Estimated by a model fitted to DFT

formula & symmetry & system & functional & result \\
\hline
beta-Ga2O3 & C2/m & As on O's site next to F on O's site & ML-estimated HSE06 & binding energy of the pair in charge state +1 0.23 eV \\
α-Al2O3 & - & Fe on Al's site next to Ge on Al's site & estimated HSE06 & Fermi-level-dependent binding energy at mid-gap 0.44 eV \\